ML-r2SCAN predicts that KVS2 (space group P1) has an εs of 10.3.
ML-r2SCAN with HSE06 band edges gives a Nb3Au/β-Ga2O3(001) stack (remark: this method failed a lab check) an electron barrier height of 0.05 eV.
ML-GW (G₀W₀@r2SCAN) gives GeBPO5 (space group P21/c) an estimated Eg of 7.11 eV.
ML-r2SCAN+rVV10 predicts that the (011) surface of HgTm2Te4 (space group Pnma) (remark: 4f levels left out) has a valence band maximum below the vacuum level of 5.40 eV.
ML-HSE06 predicts that Hf2PtBe2 (space group P4/mbm) has an estimated Eg of 0.00 eV.
ML-HSEsol gives LaMg3As3 (space group P63mc) (remark: without LO-TO splitting) a highest Γ-point phonon frequency of 314 cm^-1.
ML-HSE06 with spin–orbit coupling gives AlGaN (Al content 62.5%)/InAlN (In content 18.75%), pseudomorphic on Al0.0625Ga0.9375N(10−10) (remark: this method failed a lab check) a conduction band offset Ec(In0.1875Al0.8125N) − Ec(Al0.625Ga0.375N) of -0.42 eV.
ML-r2SCAN+rVV10 with HSE06 band edges predicts that a WTe2(001)/tetragonal BaTiO3(100) Schottky contact (remark: this method failed a lab check) has an electron barrier height of 1.11 eV.
ML-r2SCAN+rVV10 predicts that the (11-1) surface of Ba3Al2Te6 (space group C2/c) (from the bulk band edges) has a valence band maximum below the vacuum level of 4.78 eV.
ML-r2SCAN+rVV10 gives Li2MgAs2 (space group Cm) a shear modulus of 27.1 GPa.
ML-r2SCAN+rVV10 predicts that Ba6Sr2Hf3Zn5Se19 (space group Cmc21) has a mh of 1.09 m_e.
ML-HSE06 predicts that Mn3Zn6Cr3Hg3Se20 (space group P3m1) has an estimated Eg of 0.00 eV.